Surrogate-model predictions

1. cubic C (Fd-3m), I–vacancy pair (IC–VC): ML-estimated HSE06 hybrid DFT binding energy (positive if they attract) (I_C(+2) + v_C(0) → I_C–v_C(+2)) 8.77 eV
2. InGaZnO4 (P2/m), La on Zn's site next to Mg on Zn's site, an ordered alloy: estimated HSE06 hybrid DFT binding energy (positive if they attract) (between neutral defects) 0.07 eV